Estimated by a model fitted to DFT

compound	symmetry	system	theory	remark	result
c-BAs	-	W on B's site next to interstitial C	ML-estimated HSE06	-	neutral-state association energy 0.92 eV
Al2O3	-	diffusing Nb interstitials carrying total charge +2, θ-phase	ML-predicted HSE06	-	rate-limiting migration barrier 1.28 eV
bixbyite In2O3	Ia-3	Br on O's site next to S on O's site	surrogate HSE06	shallow levels aren't counted	+7/+5 level below the conduction band minimum 2.2 eV
Si	-	mobile interstitial Cr in the +1 charge state, diamond-cubic	surrogate HSE06	-	energy barrier for diffusion (excluding formation) 0.78 eV
germanium	-	extra Be atom between lattice sites paired with one N atom in place of a host Ge atom at nearest-neighbour distance	estimated HSE06	shallow levels aren't counted	+1/-1 charge-state transition energy above the VBM 0.58 eV
beta-Ga2O3	-	Ca_Ga-Be_i complex	estimated HSE06	-	complex binding energy, Ca_Ga(0) + Be_i(+2) → Ca_Ga–Be_i(+2) 0.54 eV
hexagonal La2O3	P-3m1	Si_O-Cr_i pair	surrogate HSE06	shallow levels aren't counted	+6/+4 charge-state transition energy above the VBM 2.18 eV
ZrO2	-	+1 state of the W interstitial, monoclinic	estimated HSE06	-	energy barrier for diffusion (excluding formation) 2.92 eV
hafnon, HfSiO4	-	Ba_Si-Ge_Hf complex	ML-estimated HSE06	shallow levels aren't counted	ε(+1/0) referenced to the valence band edge 1.16 eV
baddeleyite-type HfO2	-	Li atom occupying a Hf site next to a Na_Hf substitution	ML-HSE06	shallow levels aren't counted	position of the -2/-4 level above the VBM 2.05 eV
MgO	Fm-3m	beryllium interstitial paired with a sodium atom at an interstitial site	ML-estimated HSE06	shallow levels aren't counted	transition level below conduction band (+1/0) 0.11 eV
zircon, ZrSiO4	-	Sc in place of one Si atom beside Nb at a Zr site	estimated HSE06	-	binding energy (positive if they attract) (Nb_Zr(-1) + Sc_Si(-1) → Nb_Zr–Sc_Si(-2)) -0.07 eV
rutile SnO2	-	Mn at an interstitial site as a nearest neighbour of Si occupying one Sn site	estimated HSE06	-	binding energy (positive if they attract) (Fermi level at the conduction band's bottom) 0.8 eV
TiN	Fm-3m	Fe migration by the vacancy mechanism, rock-salt, on Ti's site, paired with a vacancy of Ti	estimated r2SCAN	-	diffusion barrier 3.3 eV
2H-MoS2	P63/mmc	Co at an interstitial site and the Zn_Mo substitutional defect side by side	ML-estimated HSE06	shallow levels aren't counted	ε(0/-1) referenced to the valence band edge 0.24 eV
2H-WSe2	P63/mmc	F atom at an interstitial site beside Ta on the W site	surrogate HSE06	-	stabilization energy of the pair in Ta_W(-1) + F_i(-1) + h⁺ → Ta_W–F_i(-1) 0.05 eV
bulk hexagonal BN	-	P at a site normally held by N paired with O at an interstitial site at nearest-neighbour distance	estimated HSE06	shallow levels aren't counted	energy of the 0/-1 transition below the conduction band bottom 1.78 eV
anatase TiO2	-	Mg_Ti-Zr_Ti complex	surrogate HSE06	-	binding energy of the +1 complex 0.07 eV
3C-SiC	-	Ru_C-V_C pair, q = +1	ML-estimated r2SCAN	-	long-range migration barrier 5.76 eV
tetragonal GeO2	-	substitutional Li on the Ge site and a vacancy left by a missing Ge atom side by side	ML-HSE06	-	binding energy (positive if they attract) (between neutral defects) 1.97 eV
InGaZnO4	P2/m	single La atom replacing In in the first coordination shell of the Ga vacancy, an ordered alloy	surrogate HSE06	-	binding energy of the -3 complex 0.23 eV
wurtzite GaN	-	complex of S substituting for N and a W_Ga substitution	ML-predicted HSE06	-	energy released by the reaction S_N(+1) + W_Ga(+3) → S_N–W_Ga(+4) -1.85 eV
beta-Si3N4	-	complex of substitutional Ca on the Si sublattice and Zn substituting for Si	ML-predicted HSE06	shallow levels aren't counted	ε(0/-1) above the valence band maximum 1.17 eV
zinc-blende InP	F-43m	F on P's site next to Zn on In's site	estimated HSE06	-	defect-pair binding energy for F_P(+2) + Zn_In(-1) → F_P–Zn_In(+1) 1.06 eV